Approximate values: calculated results with some random noise added.

The approximate DFT-HSE06 binding energy (positive if they attract) (between neutral defects) for a defect pair of a F-on-O substitution and a Mg-on-Hf substitution (FO–MgHf) in monoclinic hafnium dioxide is 5.46 eV.
Result for a defect pair of a F-on-O substitution and a N antisite on the O site (FO–NO) in sinoite (disilicon dinitride oxide) (remark: the host may rearrange around F_O(0)), approximate DFT-HSE06 level, binding energy (positive if they attract) (between neutral defects): 3.3 eV.
Question: For a defect pair of a C-on-N substitution and a C-on-N substitution (CN–CN) in wurtzite gallium(III) nitride (P63mc, No. 186), what is the binding energy (positive if they attract) (between neutral defects) in approximate DFT-HSE06? Answer: 0.43 eV.
Approximate DFT-HSE06 predicts the binding energy (positive if they attract) (between neutral defects) for a defect pair of a C-on-N substitution and a Ti-on-Al substitution (CN–TiAl) in wurtzite aluminium nitride to be 3.43 eV.
For a defect pair of an Y-on-Hf substitution and an O vacancy (YHf–VO) in orthorhombic HfO2 (hafnium dioxide) (Pca21, No. 29), the binding energy (positive if they attract) (between neutral defects) expected from approximate DFT-HSE06 is about 3.79 eV.
For a defect pair of a Si-on-Hf substitution and the F interstitial (Si_Hf–F_i) in monoclinic hafnium dioxide (P21/c, No. 14) (remark: the host may rearrange around Si_Hf–F_i(0); Si_Hf–F_i can rearrange into a lower defect; the host may rearrange around F_i(0); F_i can rearrange into a lower defect), the binding energy (positive if they attract) (between neutral defects) at the approximate DFT-HSE06 level of theory is about 0.57 eV.
Applied to In on Sn's site next to K on Sn's site in alpha-SnO (P4/nmm), approximate DFT-HSE06 gives the binding energy (positive if they attract) (between neutral defects) as about 0.59 eV.
Approximate DFT-HSE06 binding energy (positive if they attract) (between neutral defects) for a defect pair of a B-on-Ge substitution and a Si vacancy (BGe–VSi) in zinc-blende SiGe (F-43m, No. 216, ordered alloy structure): about 0.39 eV.
According to approximate DFT-HSE06, the binding energy (positive if they attract) (between neutral defects) for a defect pair of a Zr-on-Sc substitution and an O vacancy (ZrSc–VO) in cubic scandium(III) oxide equals 0.61 eV.
Here the binding energy (positive if they attract) (between neutral defects) for a defect pair of a Cl-on-Te substitution and a Cl-on-Te substitution (ClTe–ClTe) in zinc-blende cadmium(II) telluride (remark: the host may rearrange around Cl_Te–Cl_Te(0)) is given by approximate DFT-HSE06 as 0.5 eV.
In approximate DFT-HSE06, the binding energy (positive if they attract) (between neutral defects) associated with a defect pair of a Si-on-Y substitution and a Si-on-Y substitution (SiY–SiY) in bixbyite yttrium(III) oxide (remark: the host may rearrange around Si_Y–Si_Y(0)) is about 2.06 eV.
For a defect pair of a Si-on-Sc substitution and the H interstitial (Si_Sc–H_i) in cubic scandium(III) oxide (Ia-3, No. 206), approximate DFT-HSE06 gives the binding energy (positive if they attract) (between neutral defects) as 3.46 eV.
In this work, the binding energy (positive if they attract) (between neutral defects) for a defect pair of a F-on-O substitution and a Zr-on-Hf substitution (FO–ZrHf) in polar orthorhombic hafnium dioxide (Pca21, No. 29) at the approximate DFT-HSE06 level is 0.27 eV.
With the approximate DFT-HSE06 functional, the binding energy (positive if they attract) (between neutral defects) for As on Si's site next to Cl on C's site in 4H-SiC (P63mc) works out to 1.9 eV.
Approximate DFT-HSE06 binding energy (positive if they attract) (between neutral defects) for a defect pair of a C-on-Si substitution and a P-on-Si substitution (CSi–PSi) in zinc-blende SiGe (ordered alloy structure) (remark: C_Si–P_Si(+1) can rearrange into a lower defect; C_Si(0) can rearrange into a lower defect; P_Si(+1) can rearrange into a lower defect): -0.5 eV.
The table lists the approximate DFT-HSE06 binding energy (positive if they attract) (between neutral defects) for a defect pair of an Al-on-Sn substitution and a N-on-O substitution (AlSn–NO) in rutile stannic oxide (remark: the host may rearrange around Al_Sn–N_O(0)) as about 0.85 eV.
Modelling a defect pair of an O-on-C substitution and a P-on-Si substitution (OC–PSi) in 4H-carborundum with approximate DFT-HSE06, one finds that the binding energy (positive if they attract) (between neutral defects) is 1.50 eV.
